Machine-learning estimates for real and hypothetical materials (not calculations).

crystal	space group	case	functional	remark	result
HfIO₂	Pnma	-	ML-r2SCAN	-	high-frequency dielectric constant ε∞ (r2SCAN) 5.39
Ge–Al–Mg–O glass (24.8 at.% Ge, 8.8 at.% Al, 1.8 at.% Mg and 64.6 at.% O)	-	-	an ML model of a learned potential	-	mass density ρm 3.25 g/cm3
FrInSn	P4/nmm	Sn–Fr antisite pair, charge: 0	ML-r2SCAN	-	swap energy ΔE_swap for two nearby atoms 2.03 eV
bilayer TaNiO₃	-	-	ML-r2SCAN+rVV10	this method failed a lab check	work of separation W_sep 0.414 J m⁻²
CsFe₂Se₃	Cmcm	temp. 300 K	ML-r2SCAN+rVV10	-	κ_lat without phonon-isotope scattering 1.34 W m-1 K-1
Cl₃MgNa	Pnma	(001) slab	ML-r2SCAN+rVV10	-	valence band maximum below the vacuum level 7.84 eV
Mg3CaTe4	P-43m	-	ML-r2SCAN0	-	εs 6.7
Cu₄GeO₄	P4₂/nmc	-	ML-r2SCAN+U	-	mh 3.3 m_0
Fe(110) on TiSi(001) (FeB structure)	-	-	ML-r2SCAN+rVV10	this method failed a lab check	W_sep 3.73 J m⁻²
amorphous Ga48Sn31Hf21 oxide	-	-	ML-r2SCAN	a learned potential made the glass	static relative permittivity 14.1
interface between TaPd₃ and CdZnTe₂(110)	-	-	ML-r2SCAN	-	energy per unit interface area 0.70 J m⁻²
monoclinic Cu₂GeS₃(010) covered by cubic CsCl(100)	-	-	ML-r2SCAN+rVV10 with HSE06 band edges	-	hole barrier from CsCl into Cu₂GeS₃ -2.43 eV
amorphous Si27As15Ge25Ti33	-	-	ML-r2SCAN+rVV10	a learned potential made the glass	E 107 GPa
1L-antimonene on a NbN(100) electrode	-	-	ML-r2SCAN+rVV10 with HSE06 band edges	this method failed a lab check	barrier height ΦBn 0.53 eV
Cl₂Ni₂O₃Si	I4/m	(110) slab, from the bulk band edges	ML-r2SCAN	-	valence band maximum below the vacuum level 7.77 eV
Cu₂NiS₄	Fd-3m	neutral vacancy on the sulfur sublattice (VS), S-rich conditions	ML-r2SCAN	-	formation enthalpy 1.03 eV
LiSn4S8	F-43m	-	ML-r2SCAN	-	shear modulus G 19.5 GPa
GeMn₄O₁₀	P4₂/m	-	ML-r2SCAN+U	-	incompressibility 235 GPa
Bi₂Cs₃KO₅	Cm	-	ML-r2SCAN+rVV10	-	conduction-band effective mass 1.59 m_0
Se₄SnY₂	C2/m	(20-1) slab, from the bulk band edges	ML-r2SCAN+rVV10	-	valence band maximum below the vacuum level 4.72 eV
F₇O₄Tb₅	P4/nmm	-	ML-r2SCAN	-	mh 2.13 m_0
La2NiO4	C2/m	(010) surface, from the bulk band edges	ML-HSE06	-	valence band maximum below the vacuum level 4.50 eV
INa	I4₁/a	-	ML-r2SCAN	-	conduction-band effective mass 0.30 m_0
Au₆Ge₂Si	P-62m	-	ML-r2SCAN	-	predicted bandgap 0.00 eV